Neither calculated nor measured, every value below is a machine-learned model's estimate of what the named method would find. Some random noise has been added.

Note on a film of Ag(111) on W-ended WC(0001) (tungsten carbide structure) with H at 0.43 monolayer coverage at the interface (remark: not checked against measurements): relaxed separation work (lower of the values for leaving the impurity on the film or on the substrate) with ML-estimated r2SCAN is about 2.0 J/m2.
The ML-estimated r2SCAN prediction for the relaxed adhesion energy (work per area to split the interface, minimized over which surface keeps the impurity) of TiN(001)/CoSi(001) (FeSi structure) with B at 1/4 monolayer coverage between film and substrate (remark: not checked against measurements) is about 1.3 J/m².
Our ML-estimated r2SCAN estimate of the segregation energy (minimum dopant energy over interface sites minus its energy within the semiconductor) for HfN on Si(001) with the H interstitial at the interface (remark: an idealized interface) is -1.3 eV.
Based on ML-estimated r2SCAN, the interfacial work of separation for a layer of Ni(001) on a substrate of Mg-ended cubic perovskite-type KMgF3(001) with an amount of F equivalent to 1/2 ML sandwiched between them (remark: not checked against measurements) is estimated at 0.25 J/m².
